cubic FeNi3(111)/rhombohedral MgPSe3(0001) was studied in ML-r2SCAN+rVV10 (remark: this method failed a lab check), where its ideal work of separation equals 1.4 J/m^2.
CuMnSb2 [P-3m1, no. 164] was studied in ML-PBEsol, where its bulk modulus B equals 92 GPa.
the NaSbO3/Sr0.5Ba0.5HfO3 heterojunction grown on Ca0.5Pb0.5Zr0.5Ge0.5O3(001) was studied in an ML model of a dielectric-dependent hybrid with spin–orbit coupling (remark: this method failed a lab check), where its valence band offset ΔEv (positive if lower in Ba0.5Sr0.5HfO3) equals -0.4 eV.
Within ML-HSE06 with spin–orbit coupling, Si0.5Ge0.5/Si0.46875Ge0.53125 on Ge(001) (remark: this method failed a lab check) is found to have a valence band offset ΔEv (positive if lower in Si0.46875Ge0.53125) of 0.0 eV.